Estimates, from a fitted model

Columns: ML-estimated energy gap [eV]; ML-estimated thermal conductivity [W/(m K)]; ML-estimated bulk modulus [GPa]; ML-estimated Debye temperature Θ_D [kelvins]
BaGeS3 3.06, 1.07, 30.0, 227
Cu2Zn0.12Cd0.88SnS4 (I-4, no. 82) 1.38, 3.30, 66, 274
Ga0.99Al0.01N 3.38, 89, 203, 633
Sn2AsTaSe5 0.92, 0.92, 34.5, 188
Ag2Te0.04Se0.96 0.32, 0.285, 64, 155
Fe2CsN2 0.66, 6.8, 61, 303
NaInTe1.2C0.8O6 4.17, 1.29, 52, 310
ScNiBi0.01Sb0.99 0.25, 7.2, 107, 396